Zr₀.₆₉Au₀.₁₁Cu₀.₀₇Ge₀.₁₃ metallic glass by ML-DFT (r2SCAN) (remark: a learned potential made the glass) => formation energy E_f -0.33 eV atom⁻¹
Nb₀.₆₉Zr₀.₃₁ metallic glass by ML-DFT (r2SCAN) (remark: a learned potential made the glass) => formation energy E_f 0.17 eV atom⁻¹
a-Zr₀.₇Li₀.₃O₁.₅₅ by ML-r2SCAN+rVV10 (remark: a learned potential made the glass) => formation energy E_f -3.42 eV atom⁻¹
a-Sr₀.₂₃Ge₀.₆₄Se₀.₁₃ by ML-r2SCAN+rVV10 (remark: a learned potential made the glass) => formation energy E_f -0.46 eV atom⁻¹
amorphous Hf61Ca23Al16 oxynitride with 50% N by ML-r2SCAN+rVV10 (remark: a learned potential made the glass) => formation energy E_f -2.53 eV atom⁻¹
amorphous Sn59Zr22Mg19 oxide by ML-r2SCAN+rVV10 (remark: a learned potential made the glass) => formation energy E_f -2.36 eV atom⁻¹
a-Co₀.₁₁B₀.₃₆N₀.₃₆H₀.₁₇ (ρ = 2.283 g/cm³) by ML-r2SCAN+rVV10 (remark: a learned potential made the glass) => formation energy E_f -0.59 eV atom⁻¹
a-Ta₀.₅₉La₀.₃₅Zr₀.₀₆O₂.₁₂ by ML-r2SCAN+rVV10 (remark: a learned potential made the glass) => formation energy E_f -3.37 eV atom⁻¹